Q: What does ML-RPBE give for a (001) slab of La3 Sb1 Ti2 (P4/mmm)?
A: The RPBE adsorption energy of CO is -2.21 eV.

Task: estimate the ML-r2SCAN+rVV10 result for neutral Vac$_{Cd}$ in Ag2 Cd1 S1 Se3 Si1 (Pc) (Cd-rich).
Answer: energy of formation 2.61 eV

Task: estimate the ML-r2SCAN+rVV10 result for Li2 Mg3 Pa1 Se6 (C2/m).
Answer: modulus of rigidity (G) 34.5 GPa

Task: estimate the ML-r2SCAN+rVV10 result for Ge2 S3 Sn1 (P2$_{1}$/m).
Answer: electron effective mass m* 0.36 m0

Q: What does ML-DFT (r2SCAN) give for a (10-4) slab of double perovskite Sr$_{2}$LuRuO$_{6}$?
A: The surface energy is 1.38 J/m2.

Task: estimate the ML-DFT (r2SCAN) result for Mg2 Pt9 Sn1 (P4/mmm).
Answer: electrical resistivity at 300 K 24.3 μΩ-cm

Task: estimate the ML-DFT (r2SCAN) result for Ba1 Ga1 Ge1 (P6$_{3}$/mmc).
Answer: estimated band gap 0.00 eV

Task: estimate the ML-r2SCAN+rVV10 result for a (10-11) slab of Ba2 La1 O6 Ta1 (R-3).
Answer: surface energy 1.27 J/m2